Properties predicted by machine learning for possibly hypothetical materials (not simulated directly).

AgMg(110) on CaZrO3(001) (orthorhombic perovskite structure) by ML-r²SCAN+rVV10 (remark: this method failed a lab check) => interfacial work of separation 1.1 J m-2
K(110) on top of Hf-terminated HfB$_{2}$(0001) by ML-r²SCAN+rVV10 (remark: this method failed a lab check) => interfacial work of separation 1.1 J m-2
Zn(0001) on Ti-ended Ti2AlN(0001) (211 MAX structure) by ML-r²SCAN+rVV10 (remark: this method failed a lab check) => interfacial work of separation 3.5 J m-2
Ni(111) on top of Ti-terminated Ti$_{2}$GaC(0001) by ML-r²SCAN+rVV10 (remark: this method failed a lab check) => interfacial work of separation 5.4 J m-2
Pd(111) on top of AlN(11$\bar{2}$0) by ML-r²SCAN+rVV10 (remark: this method failed a lab check) => interfacial work of separation 2.3 J m-2
Ag(111) on top of Ta$_{2}$C(01$\bar{1}$2) by ML-r²SCAN+rVV10 (remark: this method failed a lab check) => interfacial work of separation 2.6 J m-2
Sb(0001) on top of HfSiO$_{4}$(100) by ML-r²SCAN+rVV10 (remark: this method failed a lab check) => interfacial work of separation 0.4 J m-2
Ta(110) on Zr-ended Zr2SnC(0001) (211 MAX structure) by ML-r²SCAN+rVV10 (remark: this method failed a lab check) => interfacial work of separation 4.3 J m-2
Au(111) on top of TaB(101) by ML-r²SCAN+rVV10 (remark: this method failed a lab check) => interfacial work of separation 3.0 J m-2
Ir(001) on top of TaSi$_{2}$(10$\bar{1}$1) by ML-r²SCAN+rVV10 (remark: this method failed a lab check) => interfacial work of separation 5.2 J m-2
RuAl(110) on MoN-ended MoN(11−20) (δ-MoN structure) by ML-r²SCAN+rVV10 (remark: this method failed a lab check) => interfacial work of separation 3.8 J m-2
Sn(100) on GeO2(0001) (quartz structure) by ML-r²SCAN+rVV10 (remark: this method failed a lab check) => interfacial work of separation 0.3 J m-2
Cu(111) on top of Ni$_{2}$B(112) by ML-r²SCAN+rVV10 (remark: this method failed a lab check) => interfacial work of separation 3.6 J m-2
Pd(001) on GaN(10−10) (wurtzite structure) by ML-r²SCAN+rVV10 (remark: this method failed a lab check) => interfacial work of separation 2.4 J m-2
Ni(001) on top of TaB(101) by ML-r²SCAN+rVV10 (remark: this method failed a lab check) => interfacial work of separation 4.7 J m-2
Cu(111) on top of Li$_{2}$SiO$_{3}$(100) by ML-r²SCAN+rVV10 (remark: this method failed a lab check) => interfacial work of separation 0.5 J m-2
Au(111) on top of YVO$_{4}$(100) by ML-r²SCAN+rVV10 (remark: this method failed a lab check) => interfacial work of separation 0.6 J m-2
Sb(0001) on top of rutile-structured TiO$_{2}$(101) by ML-r²SCAN+rVV10 (remark: this method failed a lab check) => interfacial work of separation 0.3 J m-2
Ir(001) on Ga2O3(01−12) (corundum structure) by ML-r²SCAN+rVV10 (remark: this method failed a lab check) => interfacial work of separation 2.1 J m-2
Hf(0001) on top of MgAl$_{2}$O$_{4}$(001) by ML-r²SCAN+rVV10 (remark: this method failed a lab check) => interfacial work of separation 1.2 J m-2
Os(0001) on top of LaScO$_{3}$(010) by ML-r²SCAN+rVV10 (remark: this method failed a lab check) => interfacial work of separation 1.4 J m-2
Be(0001) on top of Ca-terminated CaTiO$_{3}$(010) by ML-r²SCAN+rVV10 (remark: this method failed a lab check) => interfacial work of separation 1.1 J m-2
Ni(111) on top of KBr(001) by ML-r²SCAN+rVV10 (remark: this method failed a lab check) => interfacial work of separation 0.5 J m-2
Pb(111) on top of LaOCl(001) by ML-r²SCAN+rVV10 (remark: this method failed a lab check) => interfacial work of separation 0.3 J m-2
Ni(111) on top of NiSi(111) by ML-r²SCAN+rVV10 (remark: this method failed a lab check) => interfacial work of separation 3.9 J m-2
Re(0001) on top of V$_{2}$O$_{5}$(001) by ML-r²SCAN+rVV10 (remark: this method failed a lab check) => interfacial work of separation 1.6 J m-2
Ag(001) on BaO-ended BaZrO3(001) (cubic perovskite structure) by ML-r²SCAN+rVV10 (remark: this method failed a lab check) => interfacial work of separation 0.6 J m-2
Cr(110) on top of MoSi$_{2}$(001) by ML-r²SCAN+rVV10 (remark: this method failed a lab check) => interfacial work of separation 4.2 J m-2
Al(111) on top of Zr-terminated SrZrO$_{3}$(101) by ML-r²SCAN+rVV10 (remark: this method failed a lab check) => interfacial work of separation 1.2 J m-2
Pt(111) on top of B-terminated VB$_{2}$(0001) by ML-r²SCAN+rVV10 (remark: this method failed a lab check) => interfacial work of separation 3.8 J m-2
Fe(110) on top of Ta-terminated Ta$_{2}$B(001) by ML-r²SCAN+rVV10 (remark: this method failed a lab check) => interfacial work of separation 5.0 J m-2
Zr(0001) on top of Ta-terminated Ta$_{2}$B(001) by ML-r²SCAN+rVV10 (remark: this method failed a lab check) => interfacial work of separation 4.1 J m-2